Estimates for ideal, clean interfaces

## cubic TiC(100) on top of face-centered cubic Au(110)
ML-estimated r2SCAN+rVV10 results
ideal work of separation (W_sep): 1.88 J m⁻²